Values estimated by a neural network for materials that may not exist:

Calculations on Co₂H₉K₃ (space group #194) with ML-DFT (r2SCAN) yield an energy separation between the two lowest conduction bands of 0.05 eV. With ML-DFT (r2SCAN), we obtain for Ba6Tb4Cl3O10F (space group P-1) an energy separation between the two lowest conduction bands of 0.30 eV.